compound, functional, remark, mass density (ρ) [g/cc]
amorphous Si91Ni9 oxide, ML-r2SCAN+rVV10, a learned potential made the glass, 2.34
non-crystalline Ge39As27Se27S7, ML-r2SCAN+rVV10, a learned potential made the glass, 4.65
non-crystalline 68SnO2-32GeO2 (mol%), ML-r2SCAN+rVV10, a learned potential made the glass, 5.84
amorphous Zr25S64Te11, ML-r2SCAN+rVV10, a learned potential made the glass, 3.91